# Machine-learning estimates for real and hypothetical materials (not calculations)

crystal; symmetry; case; theory; remark; result
tetragonal Sr2ZnN2(110); I4/mmm; from the bulk band edges; ML-HSE06; -; ionization potential 3.7 eV
hexagonal CuBa3RuIrO9(21-30); P6_3mc; -; ML-r2SCAN; -; surface energy 0.8 J/m²
monoclinic NaAuF4; C2/c; -; ML-r2SCAN; -; shear modulus 15 GPa
Pd8PtSb2; Immm; (123) surface; an ML model of the study of adsorption in HSE06 (starting from r2SCAN's structures); -; adsorption energy of OH by HSE06 0.6 eV
triclinic Li2FeIn(V2O7)2; P1; -; ML-HSE06; -; estimated band gap 3.8 eV
monoclinic La8RuRh2Ir; P2/m; -; ML-HSE06; -; estimated band gap 0.0 eV
monoclinic Fe4H21C8N9O6; P2_1/m; -; ML-r2SCAN+rVV10; -; hole mass 10 m_e
tetragonal Ga8Si15As9; P-4m2; -; ML-r2SCAN, quasi-harmonic to first order; -; mean linear thermal expansion at 300 K by r2SCAN 5 10⁻⁶/K
rhombohedral RaSnGe7; R3m; -; ML-LDA; -; bulk modulus 59 GPa
amorphous SiO2/HfO2 interface modified by an oxide layer of 75 at.% Ti and 25 at.% Mg on a cation basis; -; -; ML-r2SCAN; "a learned potential made the glass; this method failed a lab check; the HfO2 is largely crystalline"; threshold shift -0.13 V
Ba3Zr4Ta3N3O12; I212121; neutral N vacancy, N-rich; ML-r2SCAN; -; defect formation energy 4.2 eV
glassy SiAlLaON (16.9 at.% Si, 14.7 at.% Al, 6 at.% La, 57.4 at.% O and 5 at.% N); -; -; ML-r2SCAN; a learned potential made the glass; estimated gap with tail states 3.7 eV
glassy lanthanum hafnium aluminum oxide (Hf/(La+Hf+Al) = 0.27, Al/(La+Hf+Al) = 0.06); -; -; ML-r2SCAN+rVV10; a learned potential made the glass; formation energy -3.7 eV/atom
monoclinic NiIrSi(001); C2/m; -; ML-PBEsol; -; surface energy 2.2 J/m²
YGa6 on β-Ga2O3(001); -; -; ML-r2SCAN with HSE06 band edges; this method failed a lab check; electron barrier 0.2 eV
HfIr3 contact to AlGaN2(0001); -; -; ML-r2SCAN with HSE06 band edges; this method failed a lab check; electron barrier 1.9 eV
rhombohedral Sb; R-3m; dilute As impurity; ML-r2SCAN+rVV10; -; heat of solution from its element 0.1 eV
crystalline SnTcN2 electrode on amorphous ZrO2; -; -; ML-r2SCAN; "a learned potential made the glass; this method failed a lab check"; effective work function 4.1 eV
AlPt on amorphous HfSiO4 with 2 O/nm² between them; -; -; ML-r2SCAN; "a learned potential made the glass; this method failed a lab check"; effective work function 4.6 eV
Sr6La2ScAg3O12; P4/mmm; (101) surface; ML-r2SCAN; -; adsorption energy of H by r2SCAN -0.4 eV
glassy silicon barium phosphorus oxide (Ba/(Si+Ba+P) = 0.36, P/(Si+Ba+P) = 0.06); -; -; ML-r2SCAN with HSE06's shift; "a learned potential made the glass; this method failed a lab check"; estimated Tauc gap 6.3 eV
triclinic C9H6MnN3Pd7; P-1; -; ML-r2SCAN+rVV10; -; bulk modulus 43 GPa
CuInHfSe3; Cmcm; (112) surface; ML-r2SCAN; -; ionization potential 5.0 eV
rhombohedral In3AlO6; R-3; vacancy on the In sublattice (VIn); ML-HSE06; further charges may be stable; transition level above valence band (+1/0) 1.2 eV
tetragonal Ca3Mg6Bi3Mo2N4(112); P4/mmm; -; ML-r2SCAN; -; work function 3.3 eV
rhombohedral MgSnO3; R3c; Li-for-Mg substitution (LiMg); ML-DD-RSH-CAM; further charges may be stable; transition level above valence band (+1/0) 1.3 eV
stack of two Bi2Te3 monolayers; -; -; ML-r2SCAN+rVV10; this method failed a lab check; work of separation 0.30 J/m²
ZrNi2Si2 contact to InP(100); -; -; ML-r2SCAN; -; interface energy 0.6 J/m²
Ca2Ta8O11; I4/mmm; -; ML-r2SCAN; -; bulk modulus 218 GPa
rhombohedral Hf4MoC3N2; R-3m; -; ML-r2SCAN; -; energy of formation -1.3 eV per atom
Ga3AlN4; Cm; V on Ga's site; an ML model of the study of a defect (r2SCAN, against HSE06's band edges); further charges may be stable; defect's formation energy in mid-gap, under the growth that favours it 1.1 eV
Cd(0001)/Nb-ended NbB2(0001) interface; -; -; ML-r2SCAN+rVV10; this method failed a lab check; work of separation 3.0 J/m²